{"formula": "cubic TaC(100) deposited on tetragonal LaOF(001)", "xc": "ML-r2SCAN+rVV10 with HSE06 band edges", "remark": "this method failed a lab check", "E_c − E_F at the interface [eV]": 2.65}
{"formula": "GeS2", "sg": "Pbcn", "xc": "ML-r²SCAN", "static ε_r": 8.1}
{"formula": "hexagonal LaSc3O6(20-21) slab", "sg": "P6_3/mmc", "case": "from the bulk band edges", "xc": "ML-HSE", "E_vac − E_VBM [eV]": 6.29}
{"formula": "R-3 CaSnO3(10-14) on P42/mnm MgF2(101), fit 2", "xc": "ML-r2SCAN+rVV10", "remark": "this method failed a lab check", "work of separation (WoS) [J/m²]": 1.19}
{"formula": "monoclinic PoCl3F", "sg": "C2/m", "xc": "ML-r2SCAN+rVV10", "electron effective mass [m0]": 0.88}
{"formula": "Al4In4As7P", "sg": "P21", "case": "C on P's site", "xc": "ML-r2SCAN with HSE06 band edges", "remark": "further charges may be stable", "donor level (+1/0) above E_v [eV]": 0.01}
{"formula": "cubic Li2NpN2", "sg": "I2_13", "case": "300 K", "xc": "ML-r²SCAN", "isotopically pure lattice thermal conductivity [W m-1 K-1]": 7.7}
{"formula": "orthorhombic TlP3O9", "sg": "C222_1", "xc": "ML-r²SCAN", "static ε_r": 7.8}
{"formula": "melt-quenched amorphous Mg–In–Se (19 at.% Mg, 13 at.% In and 68 at.% Se)", "xc": "ML-r2SCAN+rVV10", "remark": "a learned potential made the glass", "Young's modulus [GPa]": 30.2}
{"formula": "monolayer SnSe on PdTe2", "xc": "ML-r2SCAN+rVV10", "ideal work of separation (unrelaxed) [J/m²]": 0.43}
{"formula": "orthorhombic Zn2SnO4(101) [spinel (111)]/tetragonal SrMoO4(101)", "xc": "ML-r2SCAN+rVV10 with HSE06 band edges", "valence band lineup (Zn2SnO4 measured from SrMoO4) [eV]": 1.47}
{"formula": "orthorhombic YMo2N3", "sg": "Cmmm", "xc": "ML-r²SCAN", "ρ(300 K) [μΩ-cm]": 63}